Task: estimate the ML-r2SCAN result for cubic Cu$_{6}$Ga$_{4}$Si$_{6}$P$_{12}$S (space group #217).
Answer: shear modulus 56 GPa

Task: estimate the ML-r2SCAN result for amorphous 42.9B$_{2}$O$_{3}$–41.4MgO–15.7SiO$_{2}$ (mol%) (remark: a learned potential made the glass).
Answer: static dielectric constant 5.42

Q: What does ML-r²SCAN+rVV10 give for the (101̄1) face of Rb₂LiAlBr₆ (space group No. 164)?
A: The ionization energy is 6.30 eV.

Q: What does ML-r2SCAN give for SrZn11Fe4Ag4Os (space group R3m)?
A: The predicted band gap is 0.00 eV.

Task: estimate the ML-HSE06 result for the (112) surface of K5In4I9 (space group I4/mmm) (from the bulk band edges).
Answer: ionization energy 4.51 eV

Q: What does ML-r2SCAN give for Fe$_{3}$Al/a-ZrO$_{2}$ (remark: a learned potential made the glass)?
A: The unrelaxed work of separation is 2.31 J/m².

Task: estimate the ML-r2SCAN result for amorphous 77.3SiO$_{2}$–9.8B$_{2}$O$_{3}$–6.7P$_{2}$O$_{5}$–6.1Li$_{2}$O (mol%) (remark: a learned potential made the glass).
Answer: static dielectric constant 4.21

Q: What does ML-r2SCAN give for hexagonal ScAuIn intermetallic (space group #194)?
A: The shear modulus is 41.2 GPa.

Task: estimate the ML-r²SCAN+rVV10 result for a Ca$_{2}$SnO$_{4}$ (101) (Pbam)/GeTe (11$\bar{2}$0) (R3m) junction (remark: this method failed a lab check).
Answer: work of separation 0.85 J/m²

Q: What does ML-r2SCAN give for rhombohedral Ca$_{3}$Mg$_{2}$Mn$_{7}$ intermetallic (space group #166)?
A: The energy of formation is 0.08 eV/atom.

Q: What does ML-r²SCAN+rVV10 give for monoclinic C$_{7}$F$_{2}$BrS$_{2}$N (space group #14)?
A: The mean electron mass is 4.2 m_e.

Task: estimate the ML-r2SCAN result for a (011)-oriented orthorhombic palladium monoantimonide surface (space group #62).
Answer: surface energy 0.66 J/m2